These calculated values have been blurred a little, so none is exact.

The (0/−) level's depth below the conduction band minimum that approximate HSE06 assigns to a pair made of a beryllium-for-aluminum substitution and an yttrium-for-aluminum substitution (Be_{Al}–Y_{Al}) in w-AlN is about 4.2 eV.
This section concerns a pair made of an oxygen-for-nitrogen substitution and a nitrogen vacancy defect (O_{N}–Vac_{N}) in hexagonal BN (remark: O_N–v_N(+1) has rearranged away from the named sites; O_N–v_N can rearrange into a lower defect), whose (2+/+) level's depth below the conduction band minimum in approximate HSE06 is 3.38 eV.
Entry for a pair made of a carbon-for-oxygen substitution and a tantalum-for-hafnium substitution (C_{O}–Ta_{Hf}) in monoclinic HfO2: approximate HSE06 (−/2−) level's depth below the conduction band minimum = -0.43 eV.
According to approximate HSE06, the (0/−) level's depth below the conduction band minimum for a gallium–nitrogen divacancy (Vac_{Ga}–Vac_{N}) in wurtzite GaN equals 1.59 eV.
At the approximate HSE06 level, the (0/2−) level's depth below the conduction band minimum for a pair made of an indium-for-tin substitution and a potassium-for-tin substitution (In_{Sn}–K_{Sn}) in tetragonal SnO is about 0.1 eV.
Approximate HSE06 (−/2−) level's depth below the conduction band minimum for a pair made of an yttrium-for-hafnium substitution and the fluorine interstitial (Y_{Hf}–F_{i}) in monoclinic HfO2 (remark: the host may rearrange around Y_Hf–F_i(-1); Y_Hf–F_i can rearrange into a lower defect): about 3.42 eV.
